# Properties predicted by machine learning for real and hypothetical materials (not simulated directly)

We ran ML-r²SCAN and HSE06 on AlMnSm$_{3}$S$_{7}$ (P6$_{3}$) and found that its ε$_{s}$ is 16.0.
We ran ML-r²SCAN and r²SCAN+rVV10 on BeNa$_{2}$IF$_{7}$ (P3$_{1}$) and found that its ε$_{s}$ is 5.46.
We ran ML-r2SCAN meta-GGA on CaSb$_{2}$O$_{6}$ (P$\bar{3}$1m) and found that its ε$_{s}$ is 8.9.
When CsSn2Ti3NbO13 (P-1) is calculated with ML-r²SCANh, the ε$_{s}$ is 15.2.
We ran ML-r2SCAN meta-GGA on Mo$_{3}$TiCs$_{2}$O$_{12}$ (P321) and found that its ε$_{s}$ is 9.0.
We ran ML-r2SCAN meta-GGA on Sn$_{2}$HfO$_{6}$ (I4/mmm) and found that its ε$_{s}$ is 15.9.
We ran ML-r²SCAN and HSE06 on La3Ga3Bi2O12 (P-3m1) and found that its ε$_{s}$ is 29.4.
When Fe$_{6}$Cr$_{3}$Zn$_{2}$As$_{2}$O$_{20}$ (Cm) is calculated with ML-r²SCAN+U and HSE06, the ε$_{s}$ is 13.7.
When Ti$_{3}$ZrO$_{8}$ (P$\bar{1}$) is calculated with ML-r2SCAN meta-GGA, the ε$_{s}$ is 36.7.
When LiAsF$_{6}$·3H$_{2}$O (P6$_{3}$mc) is calculated with ML-r²SCAN and r²SCAN+rVV10, the ε$_{s}$ is 4.69.
When VBiCa$_{2}$O$_{6}$ (Cmc2$_{1}$) is calculated with ML-HSE06 hybrid DFT, the ε$_{s}$ is 12.1.
We ran ML-r²SCANh on Ag2MgSiS4 (C2/c) and found that its ε$_{s}$ is 8.2.
When MgAg$_{2}$GeS$_{4}$ (I$\bar{4}$2m) is calculated with ML-r²SCAN+rVV10, the ε$_{s}$ is 8.1.
We ran ML-r2SCAN meta-GGA on MgCaS2 (I-42d) and found that its ε$_{s}$ is 7.0.
When Hf$_{11}$Ba$_{4}$O$_{26}$ (P1) is calculated with ML-r2SCAN meta-GGA, the ε$_{s}$ is 18.1.
We ran ML-r²SCAN and HSE06 on CaB$_{4}$O$_{7}$ (Cmcm) and found that its ε$_{s}$ is 9.4.
When CdCeBa$_{2}$S$_{5}$ (Cmc2$_{1}$) is calculated with ML-r²SCAN+rVV10, the ε$_{s}$ is 16.0.
When paraelectric Sn$_{2}$P$_{2}$S$_{6}$ is calculated with ML-r2SCAN meta-GGA, the ε$_{s}$ is 36.7.
We ran ML-r²SCAN and r²SCAN+rVV10 on RbCs$_{3}$Te$_{2}$ (P$\bar{4}$m2) and found that its ε$_{s}$ is 6.44.
We ran ML-r2SCAN meta-GGA on BiCdO2Br (P21/m) and found that its ε$_{s}$ is 16.0.
We ran ML-r2SCAN meta-GGA on ZnPr$_{2}$K$_{6}$S$_{4}$O$_{19}$ (P$\bar{1}$) and found that its ε$_{s}$ is 8.5.
We ran ML-r2SCAN meta-GGA on PtSr$_{4}$O$_{6}$ (R$\bar{3}$c) and found that its ε$_{s}$ is 14.0.
When YBiS$_{3}$ (Ama2) is calculated with ML-r²SCAN and r²SCAN+rVV10, the ε$_{s}$ is 21.8.
We ran ML-r²SCAN and HSE06 on Sn$_{3}$Ge$_{3}$Ru$_{2}$PtO$_{18}$ (P$\bar{3}$1c) and found that its ε$_{s}$ is 14.3.